## NiAl on InGaP2(001)
ML-r2SCAN results
interfacial energy: 1.1 J m-2

## Nb$_{2}$AlC contact on Ga$_{2}$AsP(110)
ML-r2SCAN results
interfacial energy: 0.4 J m-2

## CuAl contact on AlN(10$\bar{1}$0)
ML-r2SCAN results
interfacial energy: 2.0 J m-2

## Ti$_{3}$Ga contact on InP(110)
ML-r2SCAN results
interfacial energy: -0.4 J m-2

## Ti2AlC on AlGaAs2(001)
ML-r2SCAN results
interfacial energy: 0.2 J m-2

## ScAu on β-Ga2O3(001)
ML-r2SCAN results
interfacial energy: -3.6 J m-2

## ScH$_{2}$ contact on Ge(110)
ML-r2SCAN results
interfacial energy: 0.7 J m-2

## Yb on AlGaN2(000-1)
ML-r2SCAN results
interfacial energy: 0.0 J m-2

## Sc contact on BP(110)
ML-r2SCAN results
interfacial energy: -2.1 J m-2

## RhIn on ZnS(001)
ML-r2SCAN results
interfacial energy: 1.0 J m-2

## HfSi$_{2}$ contact on ZnS(110)
ML-r2SCAN results
interfacial energy: 0.2 J m-2

## VP contact on α-Ga$_{2}$O$_{3}$(0001)
ML-r2SCAN results
interfacial energy: 0.2 J m-2